ML estimates for materials that may not exist (not calculations)

ML-r2SCAN meta-GGA run on SnCd2CuTe4 (110) surface in I-42m finished: surface formation energy = 0.2 J m⁻²
ML-r2SCAN meta-GGA run on LaPt2Si2I in I4/mmm, (112) surface finished: surface formation energy = 0.6 J m⁻²
ML-r2SCAN meta-GGA run on Ga2Zr (010) surface in Pnma finished: surface formation energy = 1.4 J m⁻²
ML-r2SCAN+U run on Cd2Si3O8 (201) surface in C2/m finished: surface formation energy = 0.9 J m⁻²
ML-r2SCAN meta-GGA run on rock-salt gadolinium monophosphide (100) surface finished: surface formation energy = 0.8 J m⁻²
ML-r2SCAN meta-GGA run on GaFeMgO4 (001) surface in P4122 finished: surface formation energy = 1.5 J m⁻²
ML-r2SCAN meta-GGA run on C6H14F2MoN2O4 (100) surface in C2/c finished: surface formation energy = 0.1 J m⁻²
ML-r2SCAN+rVV10 run on Sn2O4Se (100) surface in Imm2 finished: surface formation energy = 0.5 J m⁻²
ML-r2SCAN meta-GGA run on MnSr3N4 (010) surface in Pmn21 finished: surface formation energy = 0.6 J m⁻²
ML-r2SCAN+rVV10 run on TiNa4TeS3 (010) surface in P21/c finished: surface formation energy = 0.4 J m⁻²
ML-r2SCAN meta-GGA run on Mo2TcSi in P42/mmc, (110) surface finished: surface formation energy = 2.5 J m⁻²
ML-r2SCAN+rVV10 run on Ga2La3CsSi2Te2 (10-11) surface in R-3m finished: surface formation energy = 0.8 J m⁻²
ML-r2SCAN meta-GGA run on MgY2O4 (110) surface in Fd-3m finished: surface formation energy = 1.3 J m⁻²
ML-r2SCAN meta-GGA run on VTi6O12 (01-12) surface in R-3 finished: surface formation energy = 1.1 J m⁻²
ML-r2SCAN meta-GGA run on Ga4InN5 (120) surface in I-4 finished: surface formation energy = 1.9 J m⁻²
ML-r2SCAN+rVV10 run on AgRb2Cl3 (010) surface in Pnma finished: surface formation energy = 0.3 J m⁻²